Surrogate-model predictions

Within ML-r2SCAN, migration of the Ti interstitial in zinc blende InP (q = 0) is found to have a migration barrier of 1.2 eV.
Within ML-estimated r2SCAN, vacancy-mediated As diffusion on the O sublattice in wurtzite BeO (q = -1) is found to have a migration barrier of 5.11 eV.
Migration of the As interstitial in tetragonal O2Zr (q = -1) was studied in ML-predicted r2SCAN, where its migration barrier equals 0.9 eV.
Vacancy-mediated Zr diffusion on the B sublattice in zinc blende AsB (q = 0) was studied in surrogate r2SCAN, where its migration barrier equals 3.88 eV.
Ag migration by the interstitial mechanism in HfO2 (Pca21) (polar orthorhombic, charge -1) was studied in ML-HSE06, where its migration barrier equals 1.18 eV.
Within ML-estimated r2SCAN, vacancy-mediated Na diffusion on the Ru sublattice in hcp Ru is found to have a migration barrier of 2.46 eV.
Within estimated r2SCAN, migration of the W interstitial in cuprite Cu2O (q = +6) is found to have a migration barrier of 1.65 eV.
Migration of the Ca interstitial in orthorhombic F3Y (q = +2) was studied in surrogate HSE06, where its migration barrier equals 1.56 eV.
Within ML-HSE06, migration of the N interstitial in rhombohedral AlLaO3 (q = -1) is found to have a migration barrier of 1.49 eV.
Migration of the Sb interstitial in zircon-type O4SiZr (q = -1) was studied in surrogate r2SCAN, where its migration barrier equals 0.54 eV.
Vacancy-mediated Cd diffusion on the Al sublattice in corundum Al2O3 (q = -4) was studied in ML-estimated HSE06, where its migration barrier equals 2.43 eV.
Within surrogate r2SCAN, Pd migration by the interstitial mechanism in CaF2 (Fm-3m) (fluorite-type, charge +2) is found to have a migration barrier of 2.1 eV.
Within ML-estimated r2SCAN, migration of the Br interstitial in rutile GeO2 (q = -1) is found to have a migration barrier of 0.44 eV.
Vacancy-mediated Zr diffusion on the Si sublattice in 3C-CSi (q = 0) was studied in ML-estimated r2SCAN, where its migration barrier equals 5.59 eV.
Within ML-estimated r2SCAN, vacancy-mediated S diffusion on the C sublattice in diamond-cubic C (q = +2) is found to have a migration barrier of 8.11 eV.
Within estimated r2SCAN, As migration by the interstitial mechanism in SnO (P4/nmm) (tetragonal, charge +3) is found to have a migration barrier of 1.11 eV.